Formula, Symmetry, Method, Bulk modulus [GPa]
Sr4IrZn3, Pmm2, ML-DFT-PBEsol, 31.4
SiAs7W10, C2/c, ML-DFT (r2SCAN), 191
Sr3Rh4Ge4, Immm, ML-DFT (r2SCAN), 93
Cu3GeSe4, I-42m, ML-DFT (r2SCAN), 73